# Learned estimates of DFT results for materials that may not exist (not calculations)

Within ML-DFT-r2SCAN, the Ni_C–C_Ni double antisite in tetragonal C1 Ni1 Pt1 Y2 in #123 (charge: 0) is found to have a close anti-site pair energy of 1.71 eV.
The Ir_Sc–Sc_Ir double antisite in tetragonal Ge4 Ir3 La2 Sc1 in #115 (charge: 0) was studied in ML-DFT-r2SCAN, where its close anti-site pair energy equals 0.53 eV.
Within ML-DFT-r2SCAN, the U_Li–Li_U double antisite in monoclinic Li1 O6 Pa1 U1 in #12 (charge: 0) is found to have a close anti-site pair energy of 2.88 eV.
Within ML-DFT-r2SCAN, Sr and Mg on each other's sites in SrAu9Mg2 in P4/mmm (charge: 0) is found to have a close anti-site pair energy of 0.36 eV.
The C_Hf–Hf_C double antisite in trigonal C3 Hf1 Ti2 in #164 (charge: 0) was studied in ML-DFT-r2SCAN, where its close anti-site pair energy equals 12.87 eV.
Within ML-r2SCAN+rVV10, the Ge_Si–Si_Ge double antisite in rhombohedral Ge1 Se4 Si3 in #160 (charge: 0) is found to have a close anti-site pair energy of -0.14 eV.
Within ML-DFT-r2SCAN, Fe and Ca on each other's sites in Ca6Y5Fe8 in Amm2 (charge: 0) is found to have a close anti-site pair energy of 2.06 eV.
The Li_N–N_Li double antisite in monoclinic Li1 N4 Sr2 Tc1 in #11 (charge: 0) was studied in ML-DFT-r2SCAN, where its close anti-site pair energy equals 3.08 eV.
Within ML-DFT-r2SCAN, the Ga_Co–Co_Ga double antisite in orthorhombic Co5 Ga3 in #55 (charge: 0) is found to have a close anti-site pair energy of 0.65 eV.
Within ML-DFT-r2SCAN, U and Rb on each other's sites in RbKUO4 in I4mm (charge: 0) is found to have a close anti-site pair energy of 5.00 eV.
The Hf_Ti–Ti_Hf double antisite in tetragonal Hf1 Mn1 N5 Ti4 in #129 (charge: 0) was studied in ML-DFT-r2SCAN, where its close anti-site pair energy equals -0.21 eV.
Within ML-DFT-r2SCAN, the Ru_Ni–Ni_Ru double antisite in hexagonal Ni1 Ru3 in #187 (charge: 0) is found to have a close anti-site pair energy of -0.21 eV.
The K_Ta–Ta_K double antisite in tetragonal K1 Ta2 in #129 (charge: 0) was studied in ML-r2SCAN+rVV10, where its close anti-site pair energy equals 3.16 eV.
Within ML-r2SCAN+rVV10, the S_O–O_S double antisite in triclinic O9 S3 Sb8 in #2 (charge: 0) is found to have a close anti-site pair energy of 1.29 eV.
Within ML-r2SCAN+rVV10, the Sb_Te–Te_Sb double antisite in rhombohedral Sb$_{2}$Te$_{3}$ (diantimony tritelluride) in #166 (charge: 0) is found to have a close anti-site pair energy of 0.86 eV.
The Be_Se–Se_Be double antisite in cubic BeSe (beryllium selenide) in #216 (charge: 0) was studied in ML-r2SCAN+rVV10, where its close anti-site pair energy equals 9.98 eV.